Machine-learning estimates, not calculations

crystal; theory; remark; work of separation [J/m²]
tetragonal Ba2Nb5O9 (001)/cubic TiC (100); ML-r²SCAN+rVV10; -; 2.76
D022 NbGa3 (101)/orthorhombic K2Se3 (110); ML-r²SCAN+rVV10; this method failed a lab check: work of separation; 1.3
monoclinic ZnV2O6 (001)/trirutile MgTa2O6 (100); ML-r²SCAN+rVV10; -; 1.54
TiSi2 (001) [Cmcm]/fcc Al (110); ML-r²SCAN+rVV10; -; 1.78
cubic HfRu (100)/tetragonal Zr9S2 (001); ML-r²SCAN+rVV10; -; 4.67
ZnF2 (100) with a Ni (001) overlayer; ML-r²SCAN+rVV10; this method has passed no lab check, and failed one on pairs that react; 1.05
trigonal SrMg2Bi2 (0001)/zinc-blende BeTe (111)B; ML-r²SCAN+rVV10; -; 0.97
C15 LuIr2 (100)/cubic Rb3AuO (100); ML-r²SCAN+rVV10; this method failed a lab check: work of separation; 1.25
C2/m TiO(20-1) on C2/m CuAl(001); ML-r²SCAN+rVV10; -; 2.89
cubic La (100)/CsCl-type TlCl (100); ML-r²SCAN+rVV10; this method failed a lab check: work of separation; 0.54
Fm-3m Ni(100) on I4/mmm Ba4Sb2O(001); ML-r²SCAN+rVV10; this method failed a lab check: work of separation; 1.65
rock-salt LiF (100)/tetragonal ZnGeAs2 (110); ML-r²SCAN+rVV10; -; 0.2
orthorhombic Rb2P3 (001)/P-AuBr (001); ML-r²SCAN+rVV10; -; 0.45
cubic Nb3Pt (110)/Pu2C3-type Y2C3 (110); ML-r²SCAN+rVV10; -; 3.47
tetragonal MnIr (112)/orthorhombic ScGe (001); ML-r²SCAN+rVV10; -; 3.47
WC-type MoP (10-10)/β-WP2 (010); ML-r²SCAN+rVV10; -; 1.93
Pnma NiSi(111) on R-3m SnSb2Te4(0001); ML-r²SCAN+rVV10; this method failed a lab check: work of separation; 1.17
L12 NbRh3 (110)/monoclinic Hf2Te (001); ML-r²SCAN+rVV10; -; 2.96
orthorhombic YGe (010)/cubic TbHg (110); ML-r²SCAN+rVV10; -; 1.96
α-Pt2Si (100)/rhombohedral NaLuS2 (10-14); ML-r²SCAN+rVV10; this method failed a lab check: work of separation; 0.94
hexagonal Ta3AlC2 (0001)/monoclinic Te2O5 (001); ML-r²SCAN+rVV10; this method failed a lab check: work of separation; 3.46
orthorhombic W2C (111)/monoclinic Te2O5 (100); ML-r²SCAN+rVV10; this method failed a lab check: work of separation; 3.63
tetragonal TaO2 (100)/orthorhombic Sr3P4 (010); ML-r²SCAN+rVV10; this method failed a lab check: work of separation; 1.07
bcc V (110)/tetragonal Rb2HgO2 (001); ML-r²SCAN+rVV10; this method failed a lab check: work of separation; 0.27
monoclinic TaSe3 (001)/L21 Co2FeAl (110); ML-r²SCAN+rVV10; -; 1.75
tetragonal Mo5Si3 (110)/orthorhombic Ba2ZnSb2 (010); ML-r²SCAN+rVV10; this method failed a lab check: work of separation; 1.33
hexagonal Zr (10-11)/marcasite-type CuSe2 (101); ML-r²SCAN+rVV10; -; 4.46
P63/mmc Cr2AlC(0001) on Fm-3m InTe(111); ML-r²SCAN+rVV10; -; 2.58
MoB (112) with a Re (0001) overlayer; ML-r²SCAN+rVV10; this method has passed no lab check, and failed one on pairs that react; 4.93
tetragonal V3B2 (201)/half-Heusler NbFeSb (110); ML-r²SCAN+rVV10; this method failed a lab check: work of separation; 4.22
fcc Cu (100)/columbite CaNb2O6 (100); ML-r²SCAN+rVV10; this method failed a lab check: work of separation; 0.39
hexagonal NiSb (0001)/cubic SiC2N4 (110); ML-r²SCAN+rVV10; this method failed a lab check: work of separation; 0.61